Estimates, from a fitted model

Columns: ML-estimated thermal conductivity [W m⁻¹ K⁻¹]; ML-estimated bulk modulus [GPa]; ML-estimated linear thermal expansion coefficient [10⁻⁶/K]; ML-estimated Young's modulus [GPa]; ML-estimated mean atomic volume [Å³/atom]
K2YLuF8 = 2.7 58 19 68 15.1
CuBiCl2O = 0.79 51 16 54 18.9
Ga(ClO3)3 = 2.2 21.6 36 35 14.5
Cd0.16Ga0.84Sb0.8Te0.2 = 4.3 54 7.2 71 29
AgAs2Zn = 2.2 64 11 70 21
Na3Ba3GaP4 = 1.3 37.4 17 53 28
KYSi3O8 = 2.1 69 8 100 14.3
Ti0.04Ba0.96F2 = 2.8 56 18 62 19.4
Sr2Cu0.6Ni0.4TeO6 = 2.6 127 11 130 12.4
Cr17Se15 (Pm-3m) = 5.0 71 10 63 17.6
RbZnCl3 = 0.72 15.6 31 20 28
Cr2NiSe4 = 1.8 66 14 90 18.1
La1.6Y0.4Si2O7 = 2.1 121 7.3 140 13.3
BaFCaBiS3 = 0.8 44.2 17 62 24
Nd1.98Zn0.02O3 = 2.9 137 11 130 15.8
HfAsPt = 4.6 173 11 150 16.9